# ML estimates for possibly hypothetical materials (not first-principles results)

When Ba2Sr3SnCu5 (space group P-6m2) is calculated with ML-DFT (r2SCAN), the absorptive part of the interband relative permittivity at 0.5 eV is 47. We ran ML-DFT (r2SCAN) on Zr33Fe2Cu27Ni13Pt5 (space group C2) and found that its max. plasma freq. is 2.53 eV.